At the ML-DFT-r2SCAN level, Ba3SrAl8 [R3m] shows a longitudinal sound velocity of 4.78 km s⁻¹.
At the ML-DFT-r2SCAN level, orthorhombic Fe1 S1 Te1 [Pmn2₁, orthorhombic] shows a longitudinal sound velocity of 5.76 km s⁻¹.
According to ML-DFT-r2SCAN, Y3Mg2Pt2SnAl [Amm2] has a longitudinal sound velocity of 4.43 km s⁻¹.
According to ML-r2SCAN+rVV10, tetragonal Ag2 Al1 In1 O4 [I4̄, tetragonal] has a longitudinal sound velocity of 4.60 km s⁻¹.
According to ML-DFT-r2SCAN, cubic Al1 Au1 Li2 [F4̄3m, cubic] has a longitudinal sound velocity of 4.24 km s⁻¹.
At the ML-DFT-r2SCAN level, cubic Cr1 Se8 V4 [F4̄3m, cubic] shows a longitudinal sound velocity of 4.29 km s⁻¹.
At the ML-r2SCAN+rVV10 level, K3NbTe4 [C2/m] shows a longitudinal sound velocity of 2.40 km s⁻¹.
According to ML-DFT-r2SCAN, tetragonal Ga3 Ni4 Ti1 [P4/mmm, tetragonal] has a longitudinal sound velocity of 5.55 km s⁻¹.
According to ML-r2SCAN+rVV10, orthorhombic P3 Ru2 Ti1 [Pmn2₁, orthorhombic] has a longitudinal sound velocity of 6.98 km s⁻¹.
According to ML-DFT-r2SCAN, cubic Co1 Fe1 Ga1 Nb1 [F4̄3m, cubic] has a longitudinal sound velocity of 6.00 km s⁻¹.
At the ML-r2SCAN+U level, rhombohedral Bi2 Mo2 O24 P6 W1 [R3m, rhombohedral] shows a longitudinal sound velocity of 5.23 km s⁻¹.
According to ML-DFT-r2SCAN, orthorhombic O3 Sn8 Yb3 [Immm, orthorhombic] has a longitudinal sound velocity of 3.35 km s⁻¹.
According to ML-DFT-r2SCAN, hexagonal Ba3 Ga2 Sr3 Y1 [P6̄2m, hexagonal] has a longitudinal sound velocity of 2.77 km s⁻¹.
According to ML-r2SCAN+U+rVV10, hexagonal Br9 Cs3 Sc2 [P6₃/mmc, hexagonal] has a longitudinal sound velocity of 2.54 km s⁻¹.
According to ML-DFT-r2SCAN, orthorhombic Au1 C2 Ni1 V4 [Cmce, orthorhombic] has a longitudinal sound velocity of 6.35 km s⁻¹.
At the ML-DFT-r2SCAN level, Sc6Zn9Ni2Pt [Fmmm] shows a longitudinal sound velocity of 4.83 km s⁻¹.